| formula | space group | case | theory | energy to exchange two nearby atoms [eV] |
|---|---|---|---|---|
| TaCo2 | Fd-3m | Co and Ta on each other's sites, charge: 0 | ML-r2SCAN meta-GGA | 0.93 |